Rough figures, taken from calculations and perturbed at random

{"compound": "diamond", "system": "B replacing a C atom paired with S at a C site", "method": "approximate HSE06", "E_B (neutral) [eV]": 5.52}
{"compound": "3C-SiC", "system": "He atom at an interstitial site with charge 0", "method": "approximate HSE06", "migration enthalpy (in all three dimensions) [eV]": 1.56}
{"compound": "diamond cubic Si", "system": "Te_Si-V_Si complex", "method": "approximate HSE06", "pair binding energy for a Fermi level at the valence band's top [eV]": 1.19}
{"compound": "hexagonal La2O3", "system": "first-neighbour pair formed by N occupying one O site and substitutional Ge on the La site", "method": "approximate HSE06", "binding energy of the 0 complex [eV]": 0.88}
{"compound": "BAs", "system": "interstitial Hf with charge 0, zinc-blende", "method": "approximate HSE06", "migration barrier (in all three dimensions) [eV]": 2.72}
{"compound": "zinc-blende GaAs", "system": "Mn interstitial [+2], unpaired electrons: 5", "method": "approximate r2SCAN", "long-range migration barrier (in all three dimensions) [eV]": 0.77}
{"compound": "Hf0.5Zr0.5O2 in hafnia's polar orthorhombic form, with Hf and Zr in alternate (001) planes", "system": "first-neighbour pair formed by one Ta atom in place of a host Hf atom and a single F atom replacing O", "method": "approximate HSE06", "remark": "F_O–Ta_Hf(-6) may not be converged; some electrons of F_O–Ta_Hf(-6) may be the host's own; Ta_Hf(-5) may not be converged", "binding energy (positive if they attract) (F_O(-1) + Ta_Hf(-5) → F_O–Ta_Hf(-6)) [eV]": 0.09}
{"compound": "SrTiO3", "space_group": "I4/mcm", "system": "As_i(+5), tetragonal", "method": "approximate HSE06", "migration energy (in all three dimensions) [eV]": 1.85}
{"compound": "C-type Y2O3", "system": "Al_Y-Si_Y complex", "method": "approximate HSE06", "ε(+1/-1) − E_V [eV]": 4.6}
{"compound": "β-Ga2O3", "system": "Ti on the Ga sublattice and the N_O substitutional defect on neighbouring sites", "method": "approximate HSE06", "remark": "N_O–Ti_Ga(+5) may not be converged; the host may rearrange around N_O–Ti_Ga(+5)", "binding energy of the complex formed via N_O(+4) + Ti_Ga(+1) → N_O–Ti_Ga(+5) [eV]": -1.91}
{"compound": "α-quartz GeO2", "system": "empty O lattice site paired with a vacancy left by a missing O atom at nearest-neighbour distance", "method": "approximate HSE06", "remark": "v_O–v_O(+2) may not be converged", "defect-pair binding energy for v_O(0) + v_O(+2) → v_O–v_O(+2) [eV]": 0.22}
{"compound": "Sc2O3", "system": "In in interstitial configuration with charge +3, bixbyite", "method": "approximate r2SCAN", "rate-limiting migration barrier (in all three dimensions) [eV]": 1.43}
{"compound": "monoclinic HfO2", "system": "nearest-neighbor pair of Sr replacing a Hf atom and S replacing an O atom", "method": "approximate HSE06", "remark": "S_O–Sr_Hf(+4) may not be converged; the host may rearrange around Sr_Hf(0)", "fixed-charge binding energy for S_O(+4) + Sr_Hf(0) → S_O–Sr_Hf(+4) [eV]": 3.45}
{"compound": "zircon-type ZrSiO4", "system": "1NN complex of a single Zr vacancy with one H atom in an interstitial position", "method": "approximate HSE06", "remark": "the host may rearrange around v_Zr–H_i(0); the host may rearrange around v_Zr(0)", "binding energy, neutral complex from neutral partners [eV]": 6.5}
{"compound": "anatase TiO2", "space_group": "I41/amd", "system": "Y on Ti's site next to interstitial H", "method": "approximate HSE06", "+1/0 charge-state transition energy above the VBM [eV]": 0.85}
{"compound": "germanium", "system": "first-neighbour pair formed by substitutional C on the Ge site and the S-on-Ge substitution", "method": "approximate HSE06", "binding energy evaluated at the conduction band's bottom [eV]": 1.03}
{"compound": "β-Si3N4", "system": "Hf_Si substitution beside a carbon atom occupying a nitrogen site", "method": "approximate HSE06", "remark": "some electrons of C_N–Hf_Si(-2) may be the host's own", "-1/-2 ionization level above the VBM [eV]": 5.08}
{"compound": "ZrN", "space_group": "Fm-3m", "system": "As migration by the vacancy mechanism, rock-salt, on N's site, paired with a vacancy of N", "method": "approximate r2SCAN", "migration barrier (in all three dimensions) [eV]": 3.72}
{"compound": "zinc-blende SiGe", "system": "complex of a Ge vacancy and a H_i interstitial, an ordered alloy", "method": "approximate HSE06", "remark": "v_Ge–H_i(0) can rearrange into a lower defect; v_Ge(0) can rearrange into a lower defect", "binding energy (positive if they attract) (between neutral defects) [eV]": 2.83}
{"compound": "fluorite CaF2", "system": "F monovacancy in the first coordination shell of substitutional O on the F site", "method": "approximate HSE06", "binding energy for E_F pinned at mid-gap [eV]": 0.85}
{"compound": "α-Al2O3", "system": "Ca substituting for Al", "method": "approximate HSE06", "+2/+1 level, VBM-referenced [eV]": 0.68}